Estimates, from a fitted model

For each compound: ML-estimated thermionic work function [eV]; ML-estimated formation enthalpy [eV/atom]; ML-estimated thermal conductivity [W/(m K)]
Bi₀.₂Sb₀.₈I, 5.07, -0.27, 0.51
Zr₀.₅₇Gd₀.₄₃B₆, 4.18, -0.45, 29
LiScGe, 3.16, -0.77, 4.4
NdGaS₃, 4.95, -1.67, 1.3
aluminum monosulfide, 5.64, -1.22, 12
Cd₀.₀₅In₀.₉₅, 4.04, -0.03, 51
LaCl₀.₀₂Br₅.₈₅, 5.23, -1.34, 0.52
BBr, 4.62, -0.33, 5.7
Ce(AlS₂)₃, 4.46, -1.66, 1.4
TlBi0.1Sb0.9Te2, 4.75, -0.23, 0.8
Be₂Nb, 4.26, -0.28, 42
Ca₄Sn₅Te₃S₈, 4.74, -1.13, 0.9
Nd₂In₄Co₂S₁₁, 4.87, -1.12, 1.2
SrPdO₃, 5.58, -1.67, 4.3
Gd2C, 2.78, -0.42, 7.4
W₀.₉₂Mo₀.₀₈C₁.₀₀₇, 4.94, -0.22, 90
R-3m TlBi0.33Sb0.67Te2, 4.76, -0.24, 0.77
Y₄GeS₇, 4.57, -1.97, 1.3
BiOs, 4.32, 0.38, 12
Sn₀.₂₅Ge₀.₇₅, 4.64, 0.02, 8
BaMg₀.₀₁In₀.₉₉, 2.52, -0.51, 4.8
hexagonal Lu₀.₄V₀.₆ (P6₃/mmc, No. 194), 3.36, 0.02, 7.5
MnB₆, 4.80, -0.21, 29
MoPd2Se4S2, 5.24, -0.40, 2.8